# Predictions of a model fitted to DFT (not calculations)

formula, symmetry, theory, remark, largest local moment [Bohr magnetons]
Ho₅Al₁₀Cr₆Ga₄C₅, "P4/mmm, No. 123", ML-r²SCAN, 4f moments left out, 1.96
TiCr₄Pd₈Au₂, "P4/mmm, No. 123", ML-r²SCAN, -, 3.45
Zr₂Mn₂Pt₃Bi, "P4/nmm, No. 129", ML-r²SCAN, -, 4.1
CrMoNi₃As₅, "Pmn2₁, No. 31", ML-r²SCAN+rVV10, -, 2.58
YZrGa₂CuO, "Pmmm, No. 47", ML-r²SCAN, -, 0.119
NiPd₃O₆, "Cmmm, No. 65", ML-r²SCAN+U, -, 1.76
La4Gd12Al16O47, Pm, ML-r²SCAN, -, 7.1
La₃Y₂Cu₂Ir₁₂, "P6₃mc, No. 186", ML-OFR2, -, 0.139